{"formula": "interface of GaP0.625Sb0.375 with Al0.25Ga0.75As (substrate: GaAs(001))", "xc": "ML-HSE06 with spin–orbit coupling", "remark": "this method failed a lab check", "VBO (GaP0.625Sb0.375 − Al0.25Ga0.75As) [eV]": 0.4}
{"formula": "TiB2 on InP(110)", "xc": "ML-r²SCAN", "specific interface energy γ_i [J m⁻²]": 2.1}